Surrogate-model predictions

InP(110) with a MgTe2O5(001) overlayer / ML-r2SCAN+rVV10 / work of separation: 0.44 J/m²
ScSe(100) with a Co2MnSi(110) overlayer / ML-r2SCAN+rVV10 / work of separation: 2.08 J/m²